Estimates, from a fitted model

For each compound: ML-estimated bandgap [eV]; ML-estimated characteristic Debye temperature [K]; ML-estimated optical dielectric constant
Zn0.3Ni0.7Ga2Se4 | 1.61 250 7.3
TmAgS2 [P3m1, no. 156] | 2.54 210 6.1
ScCuCa0.05O1.8F0.2 | 3.69 440 4.81
In2HfS5 | 1.59 260 7.6
Y1.6La0.4NiMnO6 | 1.64 480 5.2
Zn0.98Fe0.02Se | 2.68 270 6.1
CeAsS2O | 1.47 280 6.9
Cs3Ag9(PSe4)4 | 1.99 150 6.0
NaSrPSe4 | 2.69 200 4.97
NdBiSeSO | 0.57 220 12.5
Ru0.7W0.3S1.92 | 1.39 400 13.8
LaAs2MgAg | 0.75 280 11.9
RuAs4 | 0.31 410 20.3
Ba0.9Hg0.1MnSnSe4 | 1.65 180 6.3
Li2Zn2Te3O9 | 4.02 280 3.64
SrSnS3 | 1.68 290 6.8
Tl0.67Al0.8Sn0.33Se2 [I4/mcm] | 1.88 160 6.9
Li2NaH2SbS4 | 2.71 230 4.35
Ge0.3Si0.7C | 2.85 950 6.7
EuAgS2 | 1.67 220 8.0
K2Cd0.94Mn0.06Se2O6 | 4.32 290 3.07
Ba0.03Zn0.97Se | 2.67 270 5.9
Li2Se0.97S0.03 | 3.76 400 4.05
BaMg2N2 | 2.32 450 5.6
LiCeTeSe | 1.86 210 6.0
K2Sb8S3 | 1.29 160 10.4
Si0.65Sn0.35 | 0.84 380 13.9
Bi1.8Ru0.2I4O13 | 2.24 230 4.68
ScBi3O6 | 2.79 280 5.6
Ba2CdB5.52Co0.48O12 | 3.28 370 2.94
SrGe0.3Ru0.7O3 | 0.64 410 6.7
Na2Mn4Se4O19 | 2.58 370 3.30